Estimates from a network trained on simulations for materials that may not exist.

With ML-r2SCAN, we obtain for a neutral Se-site vacancy (VSe) in monoclinic (TaO)2(SeO3)3 in P2_1/c, #14 (under selenium-rich conditions) an E_f of 4.98 eV. Calculations on orthorhombic Na2Mn2(SO4)3 in Pbcn, #60 with ML-r2SCAN+U yield an incompressibility of 55 GPa. Calculations on Y2In5Ni2PtRh6 in P1 with ML-r2SCAN, quasi-harmonic to first order yield a mean linear thermal expansion coefficient at room temperature from r2SCAN of 10.8 ppm/°C. Calculations on hexagonal Na3Y3(AlO3)4 in P6_3mc, #186 with ML-HSE06 yield a clamped-ion dielectric permittivity ε(∞) of 2.80. Calculations on Pd(001) on Li2O(110) (antifluorite structure) with ML-r2SCAN+rVV10 (remark: this method failed a lab check) yield a work of separation of 1.34 J m⁻². Calculations on orthorhombic Cu2CoTeO6 in I2_12_12_1, #24 with ML-HSE06 yield a predicted band gap of 2.43 eV. With ML-r2SCANh, we obtain for rhombohedral Ca24PN15 in R-3, #148 a predicted band gap of 1.87 eV. With an ML model of the study of adsorption in HSE06 (starting from r2SCAN's structures), we obtain for the (001) surface plane of tetragonal Zr25Co9Rh6 in P-42m, #111 an E_ads of CO (HSE06) of -3.23 eV. With an ML model of the study of adsorption in HSE06 (starting from r2SCAN's structures), we obtain for the (010) surface of Rh9Se2 in Pbam an E_ads(H) from HSE06 of -0.76 eV. Calculations on the (105) surface of Sr5AlZnRu in I4/mcm with ML-r2SCAN yield a WF of 2.59 eV. Calculations on the RbHoSe2(0001)/ZnSe(110) heterojunction with ML-r2SCAN+rVV10 with HSE06 band edges (remark: 4f levels left out) yield a valence band offset Ev(RbHoSe2) − Ev(ZnSe) of 2.62 eV. Calculations on a WS2(0001)/BaSnO3(110) stack with ML-r2SCAN+rVV10 (remark: this method failed a lab check) yield a work of separation of 0.34 J m⁻².